Output of a DFT surrogate for known or invented materials (not first-principles results)

amorphous Zr-Sc-O-N (cation ratio Zr:Sc = 55:45, N/(N+O) = 0.2) was studied in ML-r2SCAN+rVV10 (remark: a learned potential made the glass), where its formation energy equals -3.29 eV per atom.
Fe1 Pd6 Zn5 [I422] was studied in ML-r2SCAN meta-GGA, where its bare plasma frequency ωpl equals 4.34 eV.
Within ML-HSE06 + SOC, Hg0.5Mg0.5S0.8125Se0.1875/InP1−xSbx (x = 0.125), (110) orientation, at the in-plane lattice constant of InP (remark: this method failed a lab check) is found to have a conduction band offset Ec(InP0.875Sb0.125) − Ec(Hg0.5Mg0.5S0.8125Se0.1875) of 0.24 eV.
LaGaO3/KTa0.5Nb0.5O3 on KTa0.5Nb0.5O3(001) was studied in an ML model of a dielectric-dependent hybrid + SOC (remark: this method failed a lab check), where its conduction band offset Ec(KTa0.5Nb0.5O3) − Ec(LaGaO3) equals -2.17 eV.
Within ML-r2SCANh, Bi6 O12 W1 [R-3] is found to have an electronic dielectric constant of 5.67.
RbLiCdS2 [I-4m2] was studied in ML-HSE06 hybrid DFT, where its estimated band-gap energy equals 3.02 eV.
amorphous Al/Ti-doped SiO2 (18 cation % Al and 6 cation % Ti) was studied in ML-r2SCAN meta-GGA (remark: a learned potential made the glass), where its formation energy equals -2.95 eV per atom.
Within ML-DD-RSH-CAM, a substitutional Te impurity at the S site in Nb1 S3 [P-1] (remark: further charges may be stable) is found to have a (+/0) donor level above the valence band of 0.39 eV.
AlAs/AlxGa1−xN (x = 0.375), (0001) orientation, at the in-plane lattice constant of ZnO was studied in ML-HSE06 + SOC (remark: this method failed a lab check), where its valence band offset Ev(AlAs) − Ev(Al0.375Ga0.625N) equals 0.73 eV.
Within ML-r2SCAN meta-GGA, the (111) Au2 Mn1 Sc1 surface [P4/mmm] is found to have a work function φ of 3.97 eV.
Within ML-r2SCAN+rVV10, Al1 Nb1 Sr2 [R3m] is found to have a bare plasma frequency ωpl of 2.37 eV.
Au1 H8 N3 O4 Sn7 [C2] was studied in ML-r2SCAN+rVV10, where its effective mass of electrons equals 0.66 m_0.
Within ML-r2SCAN+rVV10, amorphous Zn56Si29Mo15 oxide (remark: a learned potential made the glass) is found to have a density of 4.54 g/cm^3.
Within ML-r2SCAN meta-GGA, Cu2GaSbSe2S2 [C2] is found to have an electronic dielectric constant of 11.3.
the (10-10) Hf9 O32 Si3 Zr4 surface [P6322] was studied in ML-r2SCAN meta-GGA, where its specific surface energy equals 1.50 J m-2.
Within ML-r2SCAN+U, Ca1 Hf3 Ni1 O8 [R-3m] (remark: without LO-TO splitting) is found to have a highest Γ-point phonon frequency of 706 cm-1.
Within ML-r2SCAN meta-GGA, the (100) Li2CrO4·2H2O surface [P212121] is found to have a valence band maximum below the vacuum level of 6.95 eV.
Interstitial Sn (Sn_i) diffusion in Sn1 Te3 [Cmcm] (path: the easiest) was studied in ML-r2SCAN+rVV10 on a learned potential's paths, where its migration energy equals 0.34 eV.
Zr7Sc3SbN5 [P42mc] was studied in ML-r2SCAN meta-GGA, where its G-modulus equals 83 GPa.
Within ML-r2SCAN+rVV10, perovskite LaLuO3 (100) with a fcc Cu (110) overlayer (remark: this method failed a lab check) is found to have a work of separation per unit area of 1.49 J m-2.
the InBi/CdZnTe2 (110) contact was studied in ML-r2SCAN with HSE06 band edges (remark: this method failed a lab check), where its electron Schottky barrier equals 0.72 eV.
Ag1 K2 S4 V1 [Pc] (at 300 K) was studied in ML-r2SCAN+rVV10, where its lattice contribution to thermal conductivity in the isotopically pure limit equals 0.34 W/(m·K).
monolayer Sb2Te3 on As(01-12) was studied in ML-r2SCAN+rVV10, where its work of separation without relaxation equals 0.35 J m-2.
Within ML-r2SCAN+rVV10, amorphous germanium-selenium-sulfur (34 at.% Ge, 27 at.% Se and 39 at.% S) (remark: a learned potential made the glass) is found to have a Young's modulus of 16.7 GPa.
the (10-14) ordered GeTe0.75Se0.25 surface [R3m] was studied in ML-r2SCAN meta-GGA, where its specific surface energy equals 0.24 J m-2.
Within ML-r2SCAN meta-GGA, PbFeNbO5 [C2/c] is found to have a hole effective mass of 1.84 m_0.
The neutral O vacancy in 6H-perovskite Ba4Sb2O9 [P63/mmc] (O-rich) was studied in ML-r2SCAN meta-GGA, where its formation energy E_f equals 3.34 eV.
amorphous Ge41Ga18S36As5 was studied in ML-r2SCAN+rVV10 (remark: a learned potential made the glass), where its formation energy equals -0.23 eV per atom.
the (110) ordered In0.875Al0.125P surface [F-43m] was studied in ML-r2SCAN+rVV10, where its valence band maximum below the vacuum level equals 5.51 eV.
Ba1 Hf1 O12 Te3 Ti3 [P-6c2] was studied in ML-r2SCAN meta-GGA, where its estimated band-gap energy equals 0.00 eV.
Within ML-r2SCAN on a learned potential's paths, interstitial Br (Br_i) diffusion in Bi2 Br2 O9 Rb2 Se3 [Cm] (ion charge: -1, path: the easiest) is found to have a migration energy of 0.37 eV.
a TiSi2 (010) (Cmcm) contact on rhombohedral B (10-11) was studied in ML-r2SCAN+rVV10 with HSE06 band edges (remark: this method failed a lab check), where its electron Schottky barrier equals 1.38 eV.